All results below come from a machine-learned surrogate that estimates what the named method would give; none is a calculation or measurement. Some random noise has been added.

The surrogate HSE06 pair binding energy for a defect pair in CeO2 (Fm-3m) with a vacant Ce site next to the Mo_Ce substitutional defect (remark: all defects neutral) is 0.4 eV.
Based on surrogate HSE06, the overall binding energy for the vacancy-dopant cluster BS3V in silicon (remark: all defects neutral) is estimated at about 8.7 eV.
In this work, the neutral-pair binding energy (positive when the pair is more stable than its separate neutral parts) for a defect pair in SiGe with interstitial Al next to the Nb-on-Ge substitution at the surrogate HSE06 level is about 3.1 eV.
For the CuZn(110)/La2O3(0001) (A-type sesquioxide structure) junction incorporating 9.6e14 O atoms per square centimetre (remark: not checked against measurements), the surrogate r2SCAN film-substrate work of separation (including relaxation, with the impurity remaining on the surface where it is more stable) is about 0.84 J/m2.
Entry for a single Mo interstitial captured by a vacancy on the O sublattice in CeO2: surrogate HSE06 complex binding energy (sum of the two neutral formation energies minus that of the neutral pair) = about 0.7 eV.
Based on surrogate r2SCAN, the dopant segregation energy (best interface site relative to the semiconductor interior, negative if the interface is preferred) for an interface between YZn and Si(110) containing interstitial Au (remark: an idealized interface) is estimated at -2.6 eV.
In the case of Bi at a site normally held by W immediately neighbouring one Zr atom in an interstitial position in bulk 2H-WS2 (remark: all defects neutral), the pairwise binding energy from surrogate HSE06 is 1.91 eV.
For the pair stabilization energy (energy saved by combining two neutral defects into a neutral complex) for Au at a site normally held by Si and an interstitial Zn atom on neighbouring sites in SiGe, ordered as zinc blende (the real alloy is random), the surrogate HSE06 value is about 1.56 eV.
In surrogate HSE06, the pairwise binding energy associated with the first-neighbour pair formed by a single W atom replacing Ge and the W-on-Si substitution in SiGe, ordered as zinc blende (the real alloy is random) (remark: all defects neutral) is 1.5 eV.
The value we adopt for the surrogate r2SCAN segregation energy (best interface site versus semiconductor bulk, negative values favour pile-up) of an interstitial H atom at the Si(001) face beneath a layer of TiPt3 (remark: an idealized interface) is about -0.4 eV.
This section concerns a vacancy on the O sublattice and Be occupying one Hf site side by side in hafnon, HfSiO4, whose pair dissociation energy (energy needed to split the neutral pair into isolated neutral defects) in surrogate HSE06 is 6.0 eV.
Applied to a film of Au(111) on TiSi2(010) (C49 structure) with B at a dose of 4.0e14 cm^-2 at the interface (remark: this method has passed no lab check, and failed one on pairs that react), surrogate r2SCAN+rVV10 gives the relaxed adhesion energy (work per area to split the interface, minimized over which surface keeps the impurity) as about 2.07 J/m².
Surrogate HSE06 | an interstitial F atom attached to a vacancy decorated with four Ge on adjacent substitutional sites in Si (Fd-3m) | interstitial detachment energy (cost of moving the added interstitial far from the cluster, all species neutral) | 2.25 eV
In this work, the segregation energy for an interface between CaGe and Si(110) containing interstitial vanadium (remark: an idealized interface) at the surrogate r2SCAN level is about -1.0 eV.
